Estimated by a model fitted to DFT

formula  system  theory  migration barrier [eV]
tetragonal tin monoxide  antimony interstitial migration, net charge +5  estimated r2SCAN  1.6